Crystal  Symmetry  Method  Result
film of Pb (001) on ThO2 (110) (fluorite structure)  -  ML-r2SCAN+rVV10 with HSE06 band edges  electron barrier 3.17 eV
Nb1 P2 Ti1  P-3m1  ML-DFT (r2SCAN)  estimated band gap 0.00 eV